Learned estimates of DFT results (not calculations):

Formula  Symmetry  Theory  Modulus of rigidity (G) [GPa]
La$_{3}$SiI$_{5}$  R$\bar{3}$  ML-r2SCAN+rVV10  11.6
CoCdBaF$_{6}$  P$\bar{3}$1c  ML-r2SCAN+U  17.5